Predictions of a model fitted to DFT for possibly hypothetical materials

Compound; Symmetry; Theory; αV/3 at 300 K (r2SCAN) [ppm/K]
tetragonal Hf₄Cd₂GeB₆; I4₁22, #98; ML-r2SCAN, quasi-harmonic to first order; 8.1
rhombohedral Y₆V₃Ru₄Au₆N₂; R3m, #160; ML-r2SCAN, quasi-harmonic to first order; 9.7
Li2Bi3Pd18Au; P-4m2; ML-r2SCAN, quasi-harmonic to first order; 14.3
tetragonal Ag₁₆GaB₁₅Se₃₂; I4̄, #82; ML-r2SCAN, quasi-harmonic to first order; 7.3